Machine-learning estimates for real and hypothetical materials

## hexagonal SrGa(BO3)F2 [P63/m], Ga vacancy, growth conditions most conducive to defect formation
ML-r2SCAN with HSE06 band edges results
remark: further charges may be stable
formation energy with the Fermi level at midgap: 3.47 eV

## amorphous SiO2–HfO2 dielectric stack incorporating a layer of Ag–Tm–O with cation fractions of 50% Ag and 50% Tm
ML-DFT (r2SCAN) results
remark: a learned potential made the glass; this method failed a lab check; the HfO2 is largely crystalline
threshold voltage shift: -0.814 V

## monolayer InSe on As(0001)
ML-r2SCAN+rVV10 results
work of adhesion W_adh for rigid separation: 0.23 J/m2

## a-Ta–Y–O (18.8 at.% Ta, 13.6 at.% Y and 67.5 at.% O)
ML-r2SCAN+rVV10 results
remark: a learned potential made the glass
E: 103 GPa

## amorphous B37Mo24W25Ti14
ML-DFT (r2SCAN) results
remark: a learned potential made the glass
formation energy: -0.13 eV per atom

## orthorhombic MgAl2Ga3GeN7 [Cmcm], temperature: 300
ML-DFT (r2SCAN) results
lattice contribution to the thermal conductivity at 300 K (directional average, single isotope per element, r2SCAN + BTE): 83 W/(m K)

## cubic PuFe7 intermetallic [Im-3m]
ML-DFT (r2SCAN) results
bulk elastic modulus: 135 GPa

## Ca2AgTeO6 [P1]
ML-DFT (r2SCAN) results
high-frequency dielectric constant: 5.08

## trigonal manganese calcium oxide (MnCaO3) [P-3m1]
ML-PBEsol+U results
static k value: 37.0

## tetragonal Tb2ScTiZnAu2 [P41]
ML-DFT (r2SCAN) results
bulk elastic modulus: 90 GPa

## rhombohedral MgNi3As2Pd4O13 [R-3], for T = 300 K
ML-r2SCAN+U results
isotopically pure lattice thermal conductivity: 10.5 W/(m K)

## tetragonal ZGP [I-42d], (Zn_Ge + Ge_Zn) defect complex, charge: 0
ML-DFT (r2SCAN) results
energy cost of swapping two nearby atoms: 0.95 eV

## β-Al0.25In0.5Ga1.25O3/β-Al0.75In0.5Ga0.75O3 heterojunction, strained to β-In0.25Ga1.75O3 (−201)
an ML model of a dielectric-dependent hybrid with spin–orbit coupling results
remark: this method failed a lab check
valence band offset (β-Al0.25In0.5Ga1.25O3 relative to β-Al0.75In0.5Ga0.75O3): 0.08 eV

## Pt(111) on ThO2(110) (fluorite structure)
ML-r2SCAN+rVV10 with HSE06 band edges results
φ_Bn: 3.98 eV

## a-La–Ti–Ta–O (19.6 at.% La, 14.9 at.% Ti, 1.8 at.% Ta and 63.7 at.% O)
ML-r2SCAN with HSE06's shift results
remark: a learned potential made the glass; this method failed a lab check
estimated band gap energy by the Tauc method: 4.61 eV

## C2/c Y2GeO5(20-1) on P42/mmc PtS(110), fit 2
ML-r2SCAN+rVV10 results
remark: this method failed a lab check
separation work: 1.03 J/m2

## monoclinic strontium metavanadate [C2/m]
ML-r2SCAN+rVV10 results
remark: without LO-TO splitting
highest-frequency Γ mode without LO–TO splitting: 967 cm-1

## monoclinic niobium aluminum oxide (Nb9Al6O20) [P21]
ML-r2SCAN+U and HSE06 results
high-frequency dielectric constant: 5.99

## cubic TaMo2Cr intermetallic [F-43m]
ML-DFT (r2SCAN) results
estimated band gap: 0.00 eV

## GaAlSb2 [R3m], Ni on Ga's site
an ML model of the study of a defect (r2SCAN, against HSE06's band edges) results
remark: further charges may be stable
energy of formation of the defect with the Fermi energy at the gap centre, in the growth limit that favours it: 1.71 eV

## Si1−xGex (x = 0.53125)/Si1−xGex (x = 0.21875) heterojunction, strained to Ge (110)
ML-HSE06 with spin–orbit coupling results
remark: this method failed a lab check
valence band offset (Si0.46875Ge0.53125 relative to Si0.78125Ge0.21875): 0.17 eV

## NbB2/AlSb(001) Schottky contact
ML-DFT (r2SCAN) results
interfacial energy σ: 1.36 J/m2

## In(101)/orthorhombic perovskite-type LaScO3(001) interface
ML-r2SCAN+rVV10 with HSE06 band edges results
φ_Bn: 2.22 eV

## rhombohedral Ba3SrCa2W2O12 [R3m], interstitial H
ML-hybrid DFT (HSE06) results
remark: further charges may be stable
transition level ε(+/0) measured from the VBM: 3.78 eV